Machine-learning estimates, not calculations

According to surrogate HSE06, vacancy-mediated Mg_Si (V_Si partner) in charge state -2 in Si (diamond-cubic) has a migration energy of 1.97 eV.
At the surrogate HSE06 level, the P-on-Si substitution directly beside Zr on the Si sublattice in hafnon, HfSiO4 shows a complex binding energy, P_Si(+1) + Zr_Si(0) → P_Si–Zr_Si(+1) of 0.11 eV.
According to estimated HSE06, Ni on Sn's site next to Sb on Sn's site in rutile SnO2 has a binding energy (positive if they attract) (Fermi level at the valence band's top) of -0.16 eV.
According to surrogate HSE06, Mn on interstitial sites, q = 0 in wurtzite ZnO has a migration energy of 0.62 eV.
At the estimated HSE06 level, interstitial C with charge 0 in AlN (P63mc) (wurtzite) shows a migration barrier of 1.78 eV.
At the ML-HSE06 level, Si at an In site beside substitutional P on the O sublattice in InGaZnO4 (P2/m) (an ordered alloy) shows a reaction energy gain for P_O(-1) + Si_In(+1) → P_O–Si_In(0) of 0.91 eV.
According to estimated HSE06, the nearest-neighbour configuration of an interstitial F atom and the Se_Si substitutional defect in zinc-blende SiGe (F-43m) (an ordered alloy) has a fixed-charge binding energy (q = +1) of 0.89 eV.
According to ML-predicted HSE06, the Cr interstitial adjacent to an empty O lattice site in monoclinic HfO2 (remark: shallow levels aren't counted) has a +5/+4 level, VBM-referenced of 1.54 eV.
According to ML-HSE06, Te on the O sublattice in the first coordination shell of substitutional F on the O site in hexagonal GeO2 has a binding energy for F_O(+1) + Te_O(+3) → F_O–Te_O(+4) of -0.74 eV.
According to surrogate HSE06, a nearest-neighbor pair of a C interstitial and substitutional Br on the O sublattice in HfZrO4 (Pc) (an ordered alloy) (remark: shallow levels aren't counted) has a transition level above valence band (-1/-3) of 5.16 eV.
According to ML-estimated HSE06, substitutional Au on the C sublattice next to O replacing a C atom in cubic diamond (C) has a binding energy (positive if they attract) (Au_C(-2) + O_C(0) → Au_C–O_C(-2)) of 4.66 eV.
At the surrogate HSE06 level, Co at an interstitial site and a single Fe atom replacing Al side by side in theta-Al2O3 shows an energy lowering upon pairing, Fe_Al(-1) + Co_i(-1) → Fe_Al–Co_i(-2) of 0.82 eV.
According to ML-estimated HSE06, the nearest-neighbour pair of B at a site normally held by Ge and the K-on-Ge substitution in germanium has a binding energy for B_Ge(-1) + K_Ge(0) → B_Ge–K_Ge(-1) of 0.73 eV.
At the estimated r2SCAN level, nickel migration by the interstitial mechanism in TiO2 (I41/amd) (anatase, charge +3) shows an energy barrier for diffusion (excluding formation) of 0.83 eV.
According to ML-HSE06, P migration by the interstitial mechanism in ZnSe (F-43m) (zinc-blende, charge +5) has a migration barrier of 2.24 eV.
At the estimated HSE06 level, the first-neighbour pair formed by Hf substituting for Si and Re substituting for Si in β-Si3N4 (P63/m) (remark: shallow levels aren't counted) shows a E(+1/0) − E_VBM of 2.71 eV.
At the surrogate HSE06 level, O at an interstitial site next to Be substituting for C in 4H-SiC (P63mc) shows a binding energy (attraction positive) for Be_C(+1) + O_i(+1) → Be_C–O_i(+2) of 3.11 eV.
At the estimated HSE06 level, the first-neighbour pair formed by Be at a site normally held by Ga and one W atom in place of a host In atom in In0.5Ga0.5As, with In and Ga in alternate (001) planes (the real alloy is mostly random) shows a binding energy of the complex formed via Be_Ga(-1) + W_In(+3) → Be_Ga–W_In(+2) of 0.62 eV.
At the ML-predicted HSE06 level, W substituting for In adjacent to W occupying one In site in bixbyite In2O3 shows a binding energy (positive if they attract) (Fermi level at mid-gap) of -2.49 eV.
At the ML-predicted HSE06 level, the 1NN complex of Ge occupying one Ga site with an empty Sb lattice site in zinc-blende GaSb (F-43m) (remark: shallow levels aren't counted) shows a ε(0/-1) above the valence band maximum of 0.62 eV.
According to ML-HSE06, the 1NN complex of substitutional Zr on the Zn site with one Li atom in place of a host Zn atom in ZnTe (F-43m) has a Fermi-level-dependent binding energy at mid-gap of 0.66 eV.
At the estimated HSE06 level, C on O's site next to Sr on Ga's site in β-Ga2O3 shows a reaction energy gain for C_O(-1) + Sr_Ga(-1) → C_O–Sr_Ga(-2) of -0.97 eV.
At the surrogate HSE06 level, the Cl_S-Sr_Mo pair in bulk 2H-MoS2 shows an energy gain upon Cl_S(+1) + Sr_Mo(-1) → Cl_S–Sr_Mo(0) of 1.23 eV.
According to surrogate HSE06, a complex of substitutional Zr on the Si sublattice and a Si atom at an interstitial site in α-quartz SiO2 (remark: shallow levels aren't counted) has a transition level for +3/+2 relative to the VBM of 0.12 eV.